Rough figures, taken from calculations and perturbed at random.

In the case of P$_\text{i}$ diffusion in SrTiO$_3$ (No. 140, tetragonal, q=+5), the barrier to long-range migration in three dimensions from approximate r²SCAN is 2.48 eV.
Approximate r²SCAN puts the E$_a$ for diffusion for Cu migration by the vacancy mechanism in Al (Fm-3m, fcc, on Al's site, paired with a vacancy of Al) at about 1.6 eV.
The approximate HSE06 prediction for the (0/-) CTL below the CBM of a pair made of an interstitial H atom and a vacancy on the Zn sublattice in wurtzite ZnO is about 1.75 eV.
In the approximate r2SCAN+rVV10 with HSE06 band edges description of Fm-3m PbSe(110) on C2/m As2Te3(201), the valence band step from As$_2$Te$_3$ to PbSe is 0.59 eV.
We consider Al on Si's site next to C on N's site in beta-Si3N4 (P63/m), for which the approximate PBE0 (-/2-) CTL above the VBM is about 3.50 eV.
Approximate HSE06 | a pair made of Ge-site Sn and Si-site B in zinc-blende SiGe (No. 216, long-range-ordered alloy) (remark: B_Si–Sn_Ge(-1) can rearrange into a lower defect; B_Si(-1) can rearrange into a lower defect; Sn_Ge(0) can rearrange into a lower defect) | complex binding energy for neutral defects (positive = bound) | about 0.07 eV
Method: approximate HSE06+SOC; property: valence band step from Zn$_{0.75}$Mg$_{0.25}$S to Al$_{0.8125}$Ga$_{0.1875}$P; structure: Al0.8125Ga0.1875P/Zn0.75Mg0.25S on In0.0625Ga0.9375P(110); value: about 0.9 eV.
The entry for the Si/amorphous Ti$_{0.50}$Si$_{0.50}$ interface (sample 15) with Sn in place of Si at site 4 of layer 2 (neighboring atoms: 1 Ti and 4 Si) records the approximate r2SCAN (VASP, relaxed) n-SBH change as about -0.03 eV.
The short answer is that the approximate HSE06 (+/0) CTL above the VBM for a pair made of an interstitial Ni atom and a Sn substitutional in Si-I (remark: Sn_Si–Ni_i(0) is lower with its parts further apart) is 0.05 eV.
Approximate r2SCAN+rVV10 with HSE06 band edges predicts the conduction band step from GeSb$_2$Te$_4$ to SnSb$_2$Te$_4$ for a film of rhombohedral SnSb$_2$Te$_4$(0001) on rhombohedral GeSb$_2$Te$_4$(0001) to be about 0.17 eV.
In the approximate HSE06 description of a pair made of Al-site Ca and Al-site Ca in w-AlN, the (+/0) CTL above the VBM is -0.12 eV.
